1. cubic strontium gallate in No. 227: ML-DD-r²SCANH with spin-orbit coupling Eg^dir − Eg (DD-r2SCANH) 0.140 eV
2. monoclinic PuS₃ in No. 15: ML-r2SCAN magnetic polarization J 0.506 T